Approximate values from a learned model (not simulated directly)

[ML-r2SCAN with HSE06 band edges] monoclinic Be2Ge2AsP3 in #5, Si dopant on a Ge site (remark: further charges may be stable): transition level above valence band (0/-1) = 1.81 eV
[ML-HSE06 hybrid DFT] tetragonal Cu2BeSiS4 in #121, P dopant on a Si site (remark: further charges may be stable): transition level above valence band (0/-1) = 1.48 eV
[ML-r2SCAN with HSE06 band edges] La2MgTiO6 in P21/c, Cl on O's site (remark: further charges may be stable): transition level above valence band (0/-1) = 4.69 eV
[ML-DD-RSH-CAM] tetragonal Ag2InAlSe4 in #82, As dopant on a Se site (remark: further charges may be stable): transition level above valence band (0/-1) = 1.16 eV
[ML-r2SCAN with HSE06 band edges] rhombohedral PtSi64 in #166, Pt-site vacancy (remark: further charges may be stable): transition level above valence band (0/-1) = 0.54 eV
[ML-DD-RSH-CAM] orthorhombic SrTi2O5 in #55, H in an interstitial position (remark: further charges may be stable): transition level above valence band (0/-1) = 4.94 eV
[ML-DD-RSH-CAM] orthorhombic CaTi2O5 in #55, H in an interstitial position (remark: further charges may be stable): transition level above valence band (0/-1) = 4.99 eV
[ML-r2SCAN+rVV10 with HSE06 band edges] cubic ordered Mg0.25Cd0.75Se in #215, O dopant on a Cd site (remark: further charges may be stable): transition level above valence band (0/-1) = 1.41 eV
[ML-DD-RSH-CAM] tetragonal MgIn2SnAs4 in #121, C dopant on an As site (remark: further charges may be stable): transition level above valence band (0/-1) = 0.02 eV
[ML-r2SCAN with HSE06 band edges] hexagonal LaCuO2 in #194, Te dopant on a Cu site (remark: further charges may be stable): transition level above valence band (0/-1) = 2.49 eV
[ML-r2SCAN with HSE06 band edges] tetragonal BeCN2 in #119, Sc dopant on a Be site (remark: further charges may be stable): transition level above valence band (0/-1) = 3.42 eV
[ML-HSE06 hybrid DFT] IrP3 in Im-3, C on P's site (remark: further charges may be stable): transition level above valence band (0/-1) = 0.00 eV